Properties predicted by machine learning:

ML-r²SCAN run on monoclinic BaMn₃Sb₉ [C2/m] finished: shear modulus = 20.0 GPa
ML-HSE06+D3 run on orthorhombic LiMgAlN₂ [Pna2₁] finished: formation energy = -1.13 eV/atom
ML-r²SCAN run on amorphous Ni₅₂Zr₂₅Pd₂₃ (remark: a learned potential made the glass) finished: density = 8.96 g/cm³
ML-HSE06 + spin-orbit coupling run on In₀.₁₂₅Ga₀.₈₇₅As₀.₆₈₇₅P₀.₃₁₂₅/InₓAl₁₋ₓAs (x = 0.5) (substrate: GaAs(001)) (remark: this method failed a lab check) finished: hole barrier from the first layer into the second = 0.00 eV